Neither calculated nor measured, every value below is a machine-learned model's estimate of what the named method would find. Some random noise has been added.

For the first-neighbour pair formed by the W_i defect and the N interstitial in germanium, the surrogate HSE06 pair binding energy (neutral charge states, negative if unbound) is about 2.29 eV.
With surrogate r2SCAN, the best-site segregation energy for C on a host lattice site at the interface of SiGe(001) with an overlayer of Sc3Si5 (remark: an idealized interface) is about -1.5 eV.
The surrogate HSE06 pair binding energy (neutral charge states, negative if unbound) for the Zn_i defect adjacent to an interstitial Mn atom in Si3N4 (P63/m) is 1.9 eV.
Surrogate r2SCAN+rVV10 predicts the film-substrate work of separation (including relaxation, with the impurity remaining on the surface where it is more stable) for an interface holding 2.9 atoms of Zr per square nanometre between Mo(110) and tetragonal zirconia-type ZrO2(101) (remark: this method failed a lab check: a work of adhesion's change between two substrates) to be about 0.87 J/m2.
Estimated solute segregation energy (energy with the dopant at its preferred interface site less that with it in the semiconductor) for an extra Au atom between lattice sites at the interface between LaPt5 (relaxed from COD 1523073) and Ge(111) (remark: an idealized interface) (surrogate r2SCAN): -2.7 eV.
If you need the pair binding strength (energy by which the neutral pair lies below its separate neutral constituents) for the nearest-neighbour pair of Hf at an interstitial site and the Cu-on-Si substitution in ZrSiO4 (I41/amd), surrogate HSE06 gives 9.6 eV.
System: P occupying one Si site at the Ta2AlC/Si(111) interface (remark: an idealized interface); functional: surrogate r2SCAN; dopant segregation energy (best interface site relative to the semiconductor interior, negative if the interface is preferred): -0.9 eV.
The surrogate HSE06 prediction for the binding energy (drop in energy from two distant neutral defects to one neutral pair) of the 1NN complex of S at a site normally held by O with a single Au interstitial in rutile GeO2 is 0.3 eV.
The surrogate HSE06 functional places the pair dissociation energy (energy needed to split the neutral pair into isolated neutral defects) for B substituting for Zn adjacent to the Y-on-Zn substitution in ZnO (P63mc) at 0.81 eV.
The surrogate HSE06 data give the binding energy (separated minus paired, all defects neutral) for the V_O defect with the vanadium interstitial as its nearest neighbour in hafnon, HfSiO4 as 3.3 eV.
Property: dopant segregation energy; system: Zr at an interstitial site at the Si(111) face beneath a layer of Zn (remark: an idealized interface); surrogate r2SCAN value: -2.4 eV.
Within surrogate HSE06, the complex binding energy (sum of the two neutral formation energies minus that of the neutral pair) for a pair of adjacent defects in hafnon, HfSiO4 comprising a single Sb atom replacing Hf and one Pt atom in an interstitial position comes to about 2.3 eV.
Density functional theory with surrogate HSE06 puts the binding energy (energy released when two neutral defects form a neutral pair) for a complex of a single Ni atom replacing Si and substitutional Ge on the Si site at nearest-neighbour separation in silicon at 0.2 eV.
System: the first-neighbour pair formed by the Sb-on-O substitution and a single Se atom replacing O in monoclinic ZrO2 (remark: all defects neutral); functional: surrogate HSE06; defect-defect binding energy: about 0.02 eV.
Surrogate r2SCAN predicts the relaxed separation energy per unit area for Sn(100) on B-ended aluminium diboride-type ScB2(0001) with an amount of O equivalent to 2/3 ML trapped beneath the film (remark: not checked against measurements) to be about 0.5 J/m².
